# Output of a DFT surrogate for real and hypothetical materials

Ba₂Pd₂Sc (P4₂/mnm), interchange of one Pd atom and one Sc atom, charge: 0 by ML-r²SCAN → formation energy of a pair of neighbouring anti-site defects 1.69 eV
AgRhCl₆ (P-1), interchange of one Ag atom and one Rh atom, charge: 0 by ML-r²SCAN → formation energy of a pair of neighbouring anti-site defects 0.91 eV
Sr3SnO (Pm-3m), Sr and Sn on each other's sites, charge: 0 by ML-r2SCAN+rVV10 → formation energy of a pair of neighbouring anti-site defects 7.72 eV
AlSnAsO4 (P-1), Sn and Al on each other's sites, charge: 0 by ML-r²SCAN → formation energy of a pair of neighbouring anti-site defects 2.30 eV
Y₂Co₁₄B (P4₂/mnm), interchange of one Co atom and one Y atom, charge: 0 by ML-r²SCAN → formation energy of a pair of neighbouring anti-site defects 2.16 eV
AgAlO₂ (silver aluminate) (R-3m), interchange of one Al atom and one Ag atom, charge: 0 by ML-r²SCAN → formation energy of a pair of neighbouring anti-site defects 7.35 eV
BaBiTaO5 (P3121), Ta and Bi on each other's sites, charge: 0 by ML-r²SCAN → formation energy of a pair of neighbouring anti-site defects 2.19 eV
Pd8GeSi7 (P-1), Ge and Si on each other's sites, charge: 0 by ML-r²SCAN → formation energy of a pair of neighbouring anti-site defects -0.06 eV
GaAl₃P₄ (P-1), interchange of one Al atom and one Ga atom, charge: 0 by ML-r²SCAN → formation energy of a pair of neighbouring anti-site defects -0.05 eV
RhAuBi₆ (R-3), interchange of one Au atom and one Rh atom, charge: 0 by ML-r²SCAN → formation energy of a pair of neighbouring anti-site defects 0.55 eV
Ta6CrGa2 (P-62m), Ta and Ga on each other's sites, charge: 0 by ML-r²SCAN → formation energy of a pair of neighbouring anti-site defects 1.55 eV
Hf₂Mn₃Co (R-3m), interchange of one Co atom and one Mn atom, charge: 0 by ML-r²SCAN → formation energy of a pair of neighbouring anti-site defects 0.05 eV
PCu (P63/mmc), Cu and P on each other's sites, charge: 0 by ML-r²SCAN → formation energy of a pair of neighbouring anti-site defects 1.71 eV
SrPdAu₃ (Cmcm), interchange of one Au atom and one Pd atom, charge: 0 by ML-r²SCAN → formation energy of a pair of neighbouring anti-site defects 0.19 eV
VFe₆Ge₆ (P6/mmm), interchange of one Fe atom and one V atom, charge: 0 by ML-r²SCAN → formation energy of a pair of neighbouring anti-site defects 1.31 eV
Ca2AuZn2P3 (P63/mmc), Au and Zn on each other's sites, charge: 0 by ML-r²SCAN → formation energy of a pair of neighbouring anti-site defects 0.80 eV
Ta4Rh2C (Fd-3m), Rh and Ta on each other's sites, charge: 0 by ML-r²SCAN → formation energy of a pair of neighbouring anti-site defects 1.47 eV
Mg2ZrO4 (P4322), Zr and Mg on each other's sites, charge: 0 by ML-r²SCAN → formation energy of a pair of neighbouring anti-site defects 1.02 eV
KAl₂SbO₆ (Pmc2₁), interchange of one Al atom and one Sb atom, charge: 0 by ML-r²SCAN → formation energy of a pair of neighbouring anti-site defects 1.39 eV
LaCr₂Ge₂₀ (Fd-3m), interchange of one Ge atom and one Cr atom, charge: 0 by ML-r²SCAN → formation energy of a pair of neighbouring anti-site defects 1.88 eV
BaBe2As2 (I4/mmm), Be and As on each other's sites, charge: 0 by ML-r²SCAN → formation energy of a pair of neighbouring anti-site defects 4.16 eV
Mg₂V₃O₈ (C2/m), interchange of one V atom and one Mg atom, charge: 0 by ML-r2SCAN+U → formation energy of a pair of neighbouring anti-site defects 1.19 eV
YMn2GeN (Cmcm), Mn and Ge on each other's sites, charge: 0 by ML-r²SCAN → formation energy of a pair of neighbouring anti-site defects 2.60 eV
Sr₃Zn₂In (Cmmm), interchange of one In atom and one Zn atom, charge: 0 by ML-r²SCAN → formation energy of a pair of neighbouring anti-site defects 0.00 eV